Crystal	Space group	Case	Method	Remark	Result
Fe$_3$Ga$_2$Sn	P$\bar{6}$m2	Ga/Sn site exchange, charge: 0	ML-r2SCAN	-	energy required to interchange two atoms on nearby lattice sites 0.2 eV
SnNbO$_4$	Cm	Se interstitial	an ML model of the study of a defect (r2SCAN, against HSE06's band edges)	further charges may be stable	E$_f$(defect) at E$_F$ = (E$_V$ + E$_C$)/2 for the most favorable chemical potentials 2.4 eV
TbTiTaN$_4$	P2$_1$/c	-	ML-r2SCAN	-	electron effective mass 0.5 mₑ
amorphous In56Si24Zn20 oxide	-	-	ML-r2SCAN+rVV10	a learned potential made the glass	ΔE$_f$ -2.1 eV/atom
CsTlSc$_2$Te$_4$	Pbca	-	ML-r2SCAN	-	hole eff. mass 0.6 mₑ
CuZnGaSe3	Cm	N on Se's site	ML-HSE06	further charges may be stable	acceptor ionization energy (0/1-) 0.0 eV
Hf$_9$Sc$_3$Ni$_4$Au$_2$	Immm	-	ML-r2SCAN	-	shear modulus μ 48 GPa
(131) ThAgTa$_2$ surface	Cmcm	-	an ML model of the study of adsorption in HSE06+D4 (starting from r2SCAN's structures)	-	ΔE$_{ads}$(HCOO) at the HSE06-D4 level -3.8 eV
KBiSi2O6	C2/c	-	ML-r2SCAN	-	electron effective mass 1.4 mₑ
LiCl	I$\bar{4}$3d	-	ML-r2SCAN+rVV10	-	electron effective mass 0.5 mₑ
a-Si$_{32.5}$Sc$_1$O$_{66.5}$	-	-	ML-r2SCAN	a learned potential made the glass	formation energy E$_f$ -2.9 eV/atom
β-Ga$_2$O$_3$/β-(Al$_{0.625}$Ga$_{0.375}$)$_2$O$_3$ heterostructure on a ($\bar{2}$01) β-Ga$_2$O$_3$ substrate	-	-	an ML model of a dielectric-dependent hybrid+SOC	this method failed a lab check	conduction-band edge of β-Al$_{1.25}$Ga$_{0.75}$O$_3$ above that of β-Ga$_2$O$_3$ 1.0 eV
a-Si$_{23.6}$Y$_{13.6}$La$_{2.8}$O$_{36}$N$_{24}$	-	-	an ML model of a learned potential	-	mass per unit volume 4.0 g/cc
KLi3O6	P1	at 300 K	ML-r2SCAN	-	phonon thermal conductivity of the isotopically pure crystal 1.6 W m⁻¹ K⁻¹
AgCdAlF$_6$	P$\bar{3}$1c	-	ML-r2SCAN and HSE06	-	electronic contribution to the dielectric constant 2.2
Pnnm nickel diantimonide (010)/I4/mmm Ba$_3$In$_2$O$_6$(001) interface	-	-	ML-r2SCAN+rVV10 with HSE06 band edges	this method failed a lab check	electron Schottky barrier 0.0 eV